Approximate values from a learned model (not simulated directly)

According to ML-PBE0, RbTlY<sub>4</sub>Ta<sub>2</sub>W<sub>4</sub>O<sub>24</sub> (P2) has a low-frequency dielectric constant of 17. According to an ML model of a dielectric-dependent hybrid+SOC, the β-Al<sub>1.25</sub>In<sub>0.25</sub>Ga<sub>0.5</sub>O<sub>3</sub>/β-Sc<sub>2</sub>S<sub>3</sub> heterojunction, (001) orientation, at the in-plane lattice constant of β-Al<sub>1.25</sub>In<sub>0.5</sub>Ga<sub>0.25</sub>O<sub>3</sub> (remark: this method failed a lab check) has a valence band discontinuity ΔE<sub>v</sub> (positive if higher in β-Al<sub>1.25</sub>In<sub>0.25</sub>Ga<sub>0.5</sub>O<sub>3</sub>) of -0.5 eV. At the ML-r2SCAN level, Cs<sub>2</sub>TlSrPb<sub>2</sub>Po(CO<sub>3</sub>)<sub>2</sub>F<sub>3</sub> (P3m1) shows a formation energy per atom of -2.0 eV/atom. According to ML-r2SCAN+rVV10, InPO<sub>3</sub>S (P1) (remark: without LO-TO splitting) has a top zone-centre optical mode of 1119 cm^-1. At the ML-r2SCAN level, Mn<sub>2</sub>Cu<sub>8</sub>Si (Immm) shows a plasma frequency ω<sub>p</sub> of 4.2 eV. According to ML-r2SCAN+rVV10, bilayer PbS (remark: this method failed a lab check) has a W<sub>sep</sub> of 0.39 J/m^2. According to ML-r2SCAN, a neutral O vacancy in C14H12O8Zn2 (I41/a) (O-rich) has an E<sub>f</sub> of 4.3 eV. At the ML-r2SCAN with HSE06 band edges level, K<sub>Cd</sub> in CdGa<sub>2</sub>SiN<sub>4</sub> (I-42m) (under the most favorable growth conditions for the defect) (remark: further charges may be stable) shows an energy of defect formation with the Fermi level at the gap centre of 4.6 eV. According to ML-r2SCAN, the Lu<sub>5</sub>Si<sub>3</sub>/GaP(100) metal-semiconductor junction has an interfacial energy of -0.5 J/m^2. At the ML-r2SCAN, from the Fermi surface level, Heusler MgNi<sub>2</sub>Sn shows an average plasma frequency of 6.7 eV. According to ML-r2SCAN+rVV10, rhombohedral InF<sub>3</sub>(01-12) with a cubic ErAuSn(110) overlayer (remark: this method failed a lab check) has an ideal work of separation of 2.0 J/m^2. According to ML-r2SCAN+rVV10 with HSE06 band edges, orthorhombic MgTi<sub>2</sub>O<sub>5</sub>(001)/monoclinic MgGeO<sub>3</sub>(11-1) has a valence band discontinuity ΔE<sub>v</sub> (positive if higher in MgTi<sub>2</sub>O<sub>5</sub>) of 0.1 eV. At the ML model of a dielectric-dependent hybrid+SOC level, La0.5Y0.5LuO3/Ba0.5Ca0.5ZrO3 on YInO3(001) (remark: this method failed a lab check) shows a conduction band discontinuity ΔE<sub>c</sub> (positive if higher in Ba<sub>0.5</sub>Ca<sub>0.5</sub>ZrO<sub>3</sub>) of -1.9 eV. At the ML-r2SCAN+rVV10 level, 1L WS<sub>2</sub>/Rh(110) shows a rigid work of separation of 1.7 J/m^2. At the ML model of a dielectric-dependent hybrid+SOC level, K0.5Ag0.5NbO3/KTa0.25Sb0.75O3 on KTa0.75Nb0.25O3(001) (remark: this method failed a lab check) shows a conduction band discontinuity ΔE<sub>c</sub> (positive if higher in KTa<sub>0.25</sub>Sb<sub>0.75</sub>O<sub>3</sub>) of -0.4 eV. At the ML-r2SCAN level, lanthanum oxysulphide (P-3m1) shows a direction-averaged coefficient of linear thermal expansion (CLTE) at 300 K of 9 10⁻⁶/K. At the ML-r2SCAN level, the ZrC/F-terminated diamond(100) metal-semiconductor junction shows an interfacial energy of -2.4 J/m^2. According to ML-HSE06, Sc<sub>11</sub>AgNb<sub>3</sub>IO<sub>28</sub> (P2) has a formation energy per atom of -3.0 eV/atom. According to ML-HSE06, PdIn<sub>2</sub>Se<sub>4</sub> (I4/m) has an estimated band gap of 1.8 eV. According to ML-r2SCAN, the Ti<sub>2</sub>Pd<sub>3</sub>/SiGe(110) metal-semiconductor junction has an interfacial energy of 0.1 J/m^2. According to ML-r2SCAN with HSE06 band edges, the LaPt<sub>5</sub>/Si(100) metal-semiconductor junction (remark: this method failed a lab check) has a φ<sub>Bn</sub> of 0.6 eV. At the ML-r2SCAN level, the TaB/AlSb(001) metal-semiconductor junction shows an interfacial energy of 2.0 J/m^2. At the ML-PBEsol level, the (110) facet of Ac<sub>2</sub>IrN<sub>2</sub> (I4/mmm) shows a specific surface energy of 0.8 J/m^2. According to ML-r2SCAN, ZnMn<sub>2</sub>P<sub>2</sub> (P-4m2) has an estimated band gap of 0.4 eV.